Estimates, from a fitted model

ML-estimated electronic dielectric constant
BF2.4Cl0.6: 1.8
GeAl12O20: 2.9
AgCd0.05Zn0.95ErSe3: 7.0
Li2CoW2S8: 7.8
CdLa3As3Se13: 7.6
KCo0.98Cd0.02F3: 2.2
GaTb2As2P: 12
EuBr3: 4.3
NCl3: 3.4